Estimates, from a fitted model

For each compound: ML-estimated mean atomic volume [Å^3]; ML-estimated Debye temperature Θ_D [kelvin]; ML-estimated maximum zone-centre phonon frequency [cm⁻¹]
KZnBr3 (potassium zinc bromide) (Pnma) | 31, 147, 244
BaBi2 intermetallic | 37, 142, 111
YSnTe3 (yttrium tin telluride) | 33, 165, 198
Re4WO17 (rhenium tungsten oxide) | 15.1, 224, 1119
EuBTe3 | 29, 157, 549
KFeB4H3O6 | 11.6, 409, 2582
Sr2VTe4HO13 | 15.1, 286, 1241
K4CaB2S6 | 26, 243, 965